Properties predicted by machine learning

With ML-r²SCAN+rVV10, we obtain for ThCuRbTe3 [Cmcm] a hole effective mass of 0.8 m0.
Calculations on the In0.8125Al0.0625Ga0.125Sb/InSb heterojunction, pseudomorphic on In0.6875Ga0.3125Sb(001) with ML-HSE06+SOC (remark: this method failed a lab check) yield a valence band lineup (In0.8125Al0.0625Ga0.125Sb measured from InSb) of -0.1 eV.